Learned estimates of DFT results for real and hypothetical materials (not first-principles results):

We ran ML-r2SCAN+rVV10 with HSE06 band edges on Imma Zn2SnO4(010) [spinel (110)] on Pnna GeAsSe(001) and found that its valence band step from GeAsSe to Zn2SnO4 is -0.31 eV.
When hexagonal AlN (10-10) on top of tetragonal ZrO2 (101), fit 2 is calculated with ML-r2SCAN+rVV10 with HSE06 band edges, the valence band step from ZrO2 to AlN is 1.53 eV.
We ran ML-r2SCAN+rVV10 with HSE06 band edges on Immm Li2PdO2(001) on P63mc BeO(10-10) and found that its valence band step from BeO to Li2PdO2 is 1.94 eV.
We ran ML-r2SCAN+rVV10 with HSE06 band edges on orthorhombic FeSe2 (101) on top of cubic Si (110), fit 2 and found that its valence band step from Si to FeSe2 is -0.23 eV.
When SiO2 (100) (P41212) on top of monoclinic TaON (11-1) is calculated with ML-r2SCAN+rVV10 with HSE06 band edges, the valence band step from TaON to SiO2 is -1.67 eV.
When cubic AlAs (110) on top of rhombohedral La4Ti3O12 (10-14) is calculated with ML-r2SCAN+rVV10 with HSE06 band edges, the valence band step from La4Ti3O12 to AlAs is 3.04 eV.
We ran ML-r2SCAN+rVV10 with HSE06 band edges on I4/mcm TlSe(110) on Pm-3m BaSnO3(110) and found that its valence band step from BaSnO3 to TlSe is 2.56 eV.
When orthorhombic Ba2ZnAs2 (110) on top of cubic Ge (110), fit 2 is calculated with ML-r2SCAN+rVV10 with HSE06 band edges, the valence band step from Ge to Ba2ZnAs2 is -0.36 eV.
We ran ML-r2SCAN+rVV10 with HSE06 band edges on orthorhombic KO (110) on top of cubic SrF2 (111) and found that its valence band step from SrF2 to KO is 4.67 eV.
We ran ML-r2SCAN+rVV10 with HSE06 band edges on Pnma LaScO3(001) on P42/mnm SnO2(100) and found that its valence band step from SnO2 to LaScO3 is 0.03 eV.
We ran ML-r2SCAN+rVV10 with HSE06 band edges on orthorhombic TiP2S6 (110) on top of NaCl-type HoN (100) (remark: 4f levels left out) and found that its valence band step from HoN to TiP2S6 is -1.77 eV.
We ran ML-r2SCAN+rVV10 with HSE06 band edges on cubic SrF2 (111) on top of orthorhombic Mg2SiO4 (101) and found that its valence band step from Mg2SiO4 to SrF2 is -2.69 eV.
We ran ML-r2SCAN+rVV10 with HSE06 band edges on cubic Ge (111) on top of α-CdP2 (100) and found that its valence band step from CdP2 to Ge is 1.03 eV.
We ran ML-r2SCAN+rVV10 with HSE06 band edges on orthorhombic Na2PtO2 (011) on top of tetragonal GeO2 (100) and found that its valence band step from GeO2 to Na2PtO2 is 3.26 eV.
When orthorhombic SrHfO3 (001) on top of tetragonal ZnSiAs2 (110) is calculated with ML-r2SCAN+rVV10 with HSE06 band edges, the valence band step from ZnSiAs2 to SrHfO3 is -3.66 eV.
We ran ML-r2SCAN+rVV10 with HSE06 band edges on orthorhombic BiInO3 (110) on top of cubic Si (110) and found that its valence band step from Si to BiInO3 is -1.89 eV.
We ran ML-r2SCAN+rVV10 with HSE06 band edges on zircon-type GdVO4 (110) on top of rhombohedral RbHoSe2 (0001) (remark: 4f levels left out) and found that its valence band step from RbHoSe2 to GdVO4 is -4.07 eV.
We ran ML-r2SCAN+rVV10 with HSE06 band edges on 4H SiC (0001)B on top of orthorhombic InS (101), fit 2 and found that its valence band step from InS to SiC is -0.30 eV.
We ran ML-r2SCAN+rVV10 with HSE06 band edges on P212121 ZnO2H2(001) on Fm-3m PbS(100) and found that its valence band step from PbS to ZnO2H2 is -3.08 eV.
We ran ML-r2SCAN+rVV10 with HSE06 band edges on columbite CaNb2O6 (010) on top of SnSe (100) (Pnma) and found that its valence band step from SnSe to CaNb2O6 is -3.80 eV.
When rhombohedral ZnSnF6 (01-12) on top of cubic SiGe (110) is calculated with ML-r2SCAN+rVV10 with HSE06 band edges, the valence band step from SiGe to ZnSnF6 is -5.56 eV.
When tetragonal RuIn3 (100) on top of TiO2 (101) (I41/amd) is calculated with ML-r2SCAN+rVV10 with HSE06 band edges, the valence band step from TiO2 to RuIn3 is 3.19 eV.
When Pbcn CaNb2O6(100) on Fm-3m CaTe(100) is calculated with ML-r2SCAN+rVV10 with HSE06 band edges, the valence band step from CaTe to CaNb2O6 is -3.29 eV.
We ran ML-r2SCAN+rVV10 with HSE06 band edges on cubic BaSnO3 (110) on top of cubic SrTiO3 (110) and found that its valence band step from SrTiO3 to BaSnO3 is -0.42 eV.
When rhombohedral TlBiS2 (10-14) on top of delafossite CuCrO2 (01-12) is calculated with ML-r2SCAN+rVV10 with HSE06 band edges, the valence band step from CuCrO2 to TlBiS2 is 0.73 eV.
We ran ML-r2SCAN+rVV10 with HSE06 band edges on tetragonal Bi2O2Te (103) on top of orthorhombic RuSb2 (010) and found that its valence band step from RuSb2 to Bi2O2Te is 0.16 eV.
When cubic AgCl (100) on top of rhombohedral InGaZnO4 (11-20) is calculated with ML-r2SCAN+rVV10 with HSE06 band edges, the valence band step from InGaZnO4 to AgCl is 0.91 eV.
We ran ML-r2SCAN+rVV10 with HSE06 band edges on cubic BaO (100) on top of cubic BaSnO3 (100) and found that its valence band step from BaSnO3 to BaO is 0.71 eV.
We ran ML-r2SCAN+rVV10 with HSE06 band edges on monoclinic LaTaO4 (001) on top of tetragonal Sr2TiO4 (001) and found that its valence band step from Sr2TiO4 to LaTaO4 is -0.38 eV.
We ran ML-r2SCAN+rVV10 with HSE06 band edges on cubic Mg2Ge (111) on top of tetragonal SnO2 (100) and found that its valence band step from SnO2 to Mg2Ge is 3.53 eV.
We ran ML-r2SCAN+rVV10 with HSE06 band edges on cubic AgSbF6 (110) on top of trigonal SiO2 (10-10) and found that its valence band step from SiO2 to AgSbF6 is 1.57 eV.
When rhombohedral Sr2NBr (0001) on top of cubic InP (111)B, fit 2 is calculated with ML-r2SCAN+rVV10 with HSE06 band edges, the valence band step from InP to Sr2NBr is -0.29 eV.